We study K5Ta2S4Cl9, whose ML-estimated band gap is 2.47 eV. Here, BiGaI₆ has an ML-estimated average atomic volume of 41.1 Å³. Q: What is the ML-estimated band-gap energy of Al₀.₈₄In₀.₁₆As?
A: 1.94 electron-volts. Actually the ML-estimated optical refractive index of MoAs₂Cl₆O₂₈ is 1.65.